Estimated by a model fitted to DFT

## Pm-3m Mg3NF3(100) on Pm-3m RbAu(110)
ML-r2SCAN+rVV10 results
interfacial work of separation: 0.45 J/m^2

## cubic Cu₃Au(110)/cubic LuNiSb(110) interface
ML-r2SCAN+rVV10 results
remark: this method failed a lab check: work of separation
interfacial work of separation: 2.38 J/m^2